# ML estimates for possibly hypothetical materials

Compound, Symmetry, Case, Theory, Remark, Result
hexagonal Ba3Sb2P, "P-62m, no. 189", -, ML-r2SCAN+rVV10, -, electron band mass 0.256 m₀
tetragonal Sc2AuSm, "P4/nmm, no. 129", -, ML-r²SCAN, -, resistivity ρ at 300 K 79 micro-ohm cm
K3LaTe3, P213, (100) surface, ML-r2SCAN+rVV10, -, E_vac − E_VBM 4.14 eV
ZnO(0001)–LaIr2 interface, -, -, ML-r2SCAN with HSE06 band edges, this method failed a lab check, n-SBH -0.30 eV
monoclinic MgCu2K3F9, "C2, no. 5", -, ML-r²SCAN, -, predicted E_gap 1.04 eV
Cu2MnSe4, Imma, -, ML-r²SCAN, -, shear modulus G 23.0 GPa
C-terminated antiperovskite-type Ti3AlC(001) covered by Mo(110), -, -, ML-r2SCAN+rVV10, this method failed a lab check, work of separation W_sep 4.38 J/m^2
crystalline Ti3WC4 gate electrode on ZrO2, -, -, ML-r²SCAN, a learned potential made the glass; this method failed a lab check, effective work function (EWF) 4.13 eV
"Pmmn Cu3Al(001) on I4/mcm TlInSe2(100), fit 4", -, -, ML-r2SCAN+rVV10 with HSE06 band edges, this method failed a lab check, n-SBH 0.06 eV
orthorhombic Ta2Cd3N3Se, "Amm2, no. 38", -, ML-r2SCAN+rVV10, -, predicted E_gap 0.00 eV
monoclinic Sn2Rb5Te5, "C2/m, no. 12", (101) face, ML-r2SCAN+rVV10, -, work function φ 3.43 eV
Cu(100)/single-layer WSe2, -, -, ML-r2SCAN+rVV10 with HSE06 band edges, this method failed a lab check, n-SBH 0.71 eV
Mo (molybdenum), -, single gallium impurity atom, ML-r²SCAN, -, solution enthalpy referenced to the pure solute element -0.22 eV
triclinic Ga2ZnSiO6, "P-1, no. 2", -, ML-HSE, -, predicted E_gap 4.65 eV
cubic ZrMgSb, "F-43m, no. 216", "Mg/Sb site exchange, charge: 0", ML-r²SCAN, -, ΔE for site exchange of a nearby atom pair 1.51 eV
amorphous Sn56Mg30Ti14 oxide, -, -, ML-r²SCAN, a learned potential made the glass, ε(0) 14.9
triclinic GaTl2Sc2SbS5, "P1, no. 1", -, ML-r2SCAN+rVV10, -, hole effective mass mh* 0.54 m₀
DyMgZn, P-62m, "neutral Dy vacancy, Dy-rich", ML-r²SCAN, -, energy of formation 2.72 eV
HoMg(110) on Ru2B3(10-10), -, -, ML-r2SCAN+rVV10, this method failed a lab check, work of separation W_sep 3.81 J/m^2
rhombohedral In3Tl2LiF12, "R-3m, no. 166", -, ML-r²SCAN, -, orientation-averaged linear expansion coefficient α(300 K) 22.3 10⁻⁶/K
ZnPt2RhO6, Pm, (101) surface, ML-r²SCAN, -, work function φ 5.81 eV
orthorhombic Ti3Ba4O10, "Fmm2, no. 42", -, ML-r2SCAN+rVV10, -, formation enthalpy -3.42 eV per atom
monoclinic LaAs2 (lanthanum diarsenide), "P21/c, no. 14", substitutional germanium impurity at the arsenic site, ML-DD-RSH-CAM, further charges may be stable, ε(-1/0) − Ev 0.10 eV
monoclinic Sc3Gd2Rb5O10, "C2/m, no. 12", -, ML-r²SCAN, -, static dielectric constant 17.7